{"compound": "RbPSeS2", "space_group": "Immm", "method": "ML-r2SCAN+rVV10", "hole mass [m0]": 1.3}
{"compound": "amorphous Ga0.67C0.17O0.09H0.07 (2.462 g/cm3)", "method": "ML-r2SCAN", "remark": "a learned potential made the glass", "static k value": 18}
{"compound": "NdWO4", "space_group": "Cmmm, orthorhombic", "method": "ML-r2SCAN+U", "CBM effective mass [m0]": 1.3}
{"compound": "Nb4C3", "space_group": "C2/m", "method": "ML-r2SCAN+rVV10", "bulk modulus K [GPa]": 255}
{"compound": "RbMnInCl6", "space_group": "P312, trigonal", "method": "ML-r2SCAN+rVV10", "hole mass [m0]": 18}
{"compound": "MgInBr3", "space_group": "Cmcm", "system": "(010) surface", "method": "ML-r2SCAN+rVV10", "surface formation energy [J m⁻²]": 0.2}
{"compound": "Al3GaN", "space_group": "Pm-3m", "system": "Ga and Al on each other's sites, charge: 0", "method": "ML-r2SCAN+rVV10", "E_f (close antisite pair) [eV]": 0.2}
{"compound": "amorphous silicon-boron-hydrogen (8 at.% Si, 80 at.% B and 12 at.% H, 2.146 g/cm3)", "method": "ML-r2SCAN+rVV10", "remark": "a learned potential made the glass", "energy of formation [eV atom⁻¹]": 0.2}